Neural-network predictions for possibly hypothetical materials (not simulated directly).

[ML-DFT (r2SCAN)] LaRh3Pb2 [P6/mmm, hexagonal]: ħω_p = 3.93 eV
[ML-DFT (r2SCAN)] Ca3MgSe4 [Pmmm]: r2SCAN high-frequency relative permittivity = 5.31
[ML-r2SCAN+rVV10] non-crystalline silicon-boron-nitrogen (37 at.% Si, 47 at.% B and 16 at.% N, mass density 2.459 g cm⁻³) (remark: a learned potential made the glass): Young modulus = 182 GPa
[ML-r2SCAN+U] MgTi12Zn7S4O28 [P212121, orthorhombic], at T = 300 K: isotopically pure lattice thermal conductivity = 6.0 W/(m K)
[ML-r2SCAN+rVV10 with HSE06 band edges] TiAl(101) on a Sc2Si2O7(111) (thortveitite type) substrate: Schottky barrier height for electrons = 1.70 eV
[ML-r2SCAN+rVV10 with HSE06 band edges] Al(111) on a PbO(001) (litharge type) substrate: Schottky barrier height for electrons = 0.74 eV
[ML-r2SCAN+rVV10] Sc7TeMoIr7Se22 [P1, triclinic]: hole eff. mass = 2.28 m₀
[ML-r2SCAN+rVV10] Mg6Zn3Te2SeS6 [P3], at 300 K: isotopically pure lattice thermal conductivity = 9.0 W/(m K)
[ML-DFT (r2SCAN)] UCr2O9 [P-1] (remark: without LO-TO splitting): highest-frequency Γ mode without LO–TO splitting = 1072 1/cm
[ML-DD-RSH-CAM] Pr2CdSe4 [Pm, monoclinic], Pr interstitial (remark: further charges may be stable; 4f levels left out): (1+/0) thermodynamic transition level above the valence band edge = 1.90 eV
[ML-DFT (r2SCAN)] SrCa6HfB2W2 [I-4m2], neutral Hf vacancy, Hf-rich: ΔE_f = 2.37 eV
[ML-r2SCAN+rVV10 with HSE06 band edges] 4H-CdBr2(0001) [4H polytype] grown on orthorhombic Sr2SnS4(010): ΔE_v (film relative to the substrate) = -2.51 eV
[ML-r2SCAN+rVV10] Sb3InS6 [Cmc21, orthorhombic]: shear modulus μ = 13.0 GPa
[ML-r2SCAN+rVV10 with HSE06 band edges] Fm-3m TbN(100) on Fm-3m CaF2(111), fit 2 (remark: 4f levels left out): ΔE_v (film relative to the substrate) = 6.12 eV
[ML-r2SCAN+rVV10] K(110) on a Ru-terminated RuSi(111) (caesium chloride type) substrate (remark: this method failed a lab check): work of separation = 1.26 J/m2
[ML-DFT (r2SCAN)] pyrochlore Sm2Zr2O7 (remark: without LO-TO splitting): highest-frequency Γ mode without LO–TO splitting = 768 1/cm